Surrogate-model predictions

Pb (111) on Na₂O (110) (antifluorite type) by ML-estimated r²SCAN+rVV10 (remark: this method failed a lab check: a work of adhesion's change between two substrates) -> work of separation 0.82 J/m²
tetragonal SrHCl (001)/tetragonal ZnSnAs₂ (100) stack by ML-estimated r²SCAN+rVV10 -> work of separation 0.47 J/m²
hexagonal PtSb (101̄1)/orthorhombic ZrSi (111) stack by ML-estimated r²SCAN+rVV10 -> work of separation 2.51 J/m²
cubic Y₂C₃ (110)/cubic YPt₃ (110) stack by ML-estimated r²SCAN+rVV10 -> work of separation 4.12 J/m²
cubic Pt (100)/cubic ThRh₃ (111) stack by ML-estimated r²SCAN+rVV10 -> work of separation 4.21 J/m²
P63/mmc TiSe(10-10) on Fd-3m PrPt2(111) by ML-estimated r²SCAN+rVV10 -> work of separation 1.91 J/m²
cubic Al (100)/tetragonal La₂BiO₂ (101) stack by ML-estimated r²SCAN+rVV10 -> work of separation 1.16 J/m²
Cmcm Nb2B3(010) on Pca21 HfO2(100) by ML-estimated r²SCAN+rVV10 (remark: this method failed a lab check: work of separation) -> work of separation 2.32 J/m²
Tl (0001) on Bi₂O₃ (1̄01) (bismite type) by ML-estimated r²SCAN+rVV10 (remark: this method failed a lab check: a work of adhesion's change between two substrates) -> work of separation 0.57 J/m²
cubic LaMg₃ (100)/cubic LaSn₃ (110) stack by ML-estimated r²SCAN+rVV10 -> work of separation 1.95 J/m²
orthorhombic InGaN₂ (010) [wurtzite (10-10)]/cubic LiF (100) stack by ML-estimated r²SCAN+rVV10 -> work of separation 0.74 J/m²
Cd (0001) on WO₃ (010) (monoclinic tungsten trioxide type) by ML-estimated r²SCAN+rVV10 (remark: this method failed a lab check: a work of adhesion's change between two substrates) -> work of separation 0.49 J/m²
cubic CoAl (110)/monoclinic ZnV₂O₆ (001) stack by ML-estimated r²SCAN+rVV10 (remark: this method failed a lab check: work of separation) -> work of separation 1.39 J/m²
cubic Ti₃AlC (111)/cubic Mg₃NF₃ (100) stack by ML-estimated r²SCAN+rVV10 (remark: this method failed a lab check: work of separation) -> work of separation 1.29 J/m²
Pm-3m HfRu(110) on P2/c Lu2WO6(001) by ML-estimated r²SCAN+rVV10 (remark: this method failed a lab check: work of separation) -> work of separation 2.5 J/m²
tetragonal ZrSiS (001)/cubic C (110) stack by ML-estimated r²SCAN+rVV10 (remark: this method failed a lab check: work of separation) -> work of separation 1.46 J/m²
Fm-3m BaO(100) on Fm-3m PbTe(110) by ML-estimated r²SCAN+rVV10 -> work of separation 0.48 J/m²
tetragonal YB₄ (100)/tetragonal K₂PtCl₄ (100) stack by ML-estimated r²SCAN+rVV10 (remark: this method failed a lab check: work of separation) -> work of separation 0.72 J/m²
Pnma PdGe(111) on Pnma MgB4(001) by ML-estimated r²SCAN+rVV10 (remark: this method failed a lab check: work of separation) -> work of separation 2.72 J/m²
cubic SmRh (100)/rhombohedral Ba₂NF (101̄4) stack by ML-estimated r²SCAN+rVV10 (remark: this method failed a lab check: work of separation) -> work of separation 1.66 J/m²
P6/mmm LaCu2(10-11) on Pnnm PtGe2(010) by ML-estimated r²SCAN+rVV10 -> work of separation 2.24 J/m²
trigonal Ni₂In₃ (101̄0)/trigonal Mg₄Ta₂O₉ (0001) stack by ML-estimated r²SCAN+rVV10 (remark: this method failed a lab check: work of separation) -> work of separation 1.06 J/m²
Ccce AuSn4(001) on Pm-3m Ni3Si(100) by ML-estimated r²SCAN+rVV10 -> work of separation 2.93 J/m²
orthorhombic Cr₃C₂ (001)/rhombohedral RbNdS₂ (0001) stack by ML-estimated r²SCAN+rVV10 (remark: this method failed a lab check: work of separation) -> work of separation 0.37 J/m²
hexagonal ZrTe (101̄1)/rhombohedral CdCl₂ (0001) stack by ML-estimated r²SCAN+rVV10 (remark: this method failed a lab check: work of separation) -> work of separation 0.94 J/m²
tetragonal Sn (110)/orthorhombic GeSe (100) stack by ML-estimated r²SCAN+rVV10 (remark: this method failed a lab check: work of separation) -> work of separation 0.47 J/m²
Os (0001) on NiSi (011) (MnP type) by ML-estimated r²SCAN+rVV10 (remark: this method has passed no lab check, and failed one on pairs that react) -> work of separation 4.29 J/m²
Cmce CoGe2(110) on Cmcm CrB(111) by ML-estimated r²SCAN+rVV10 -> work of separation 3.34 J/m²
W (110) [Im3̄m]/tetragonal TiAl₃ (101) stack by ML-estimated r²SCAN+rVV10 -> work of separation 4.22 J/m²
cubic Nb₃Au (111)/hexagonal Sm (0001) stack by ML-estimated r²SCAN+rVV10 -> work of separation 3.12 J/m²
Pm-3m Cu3Au(100) on Fm-3m K2Se(110) by ML-estimated r²SCAN+rVV10 (remark: this method failed a lab check: work of separation) -> work of separation 0.9 J/m²
tetragonal GdVO₄ (100)/tetragonal TbAsO₄ (100) stack by ML-estimated r²SCAN+rVV10 -> work of separation 1.66 J/m²